# Values estimated by a neural network for materials that may not exist

With ML-r2SCAN, we obtain for AuPd3In2 in P-3m1 a bare plasma frequency ωpl of 6.9 eV.

Calculations on Al₅Fe₆Ta in Cmmm with ML-r2SCAN yield a bare plasma frequency ωpl of 2.2 eV.

Calculations on Cu₂₃Mg₂₃Y₁₂Ge₂ in P31m with ML-r2SCAN yield a bare plasma frequency ωpl of 2.8 eV.

With ML-r2SCAN, we obtain for Rh₄NiY₂Ge₃ in R-3m a bare plasma frequency ωpl of 3.1 eV.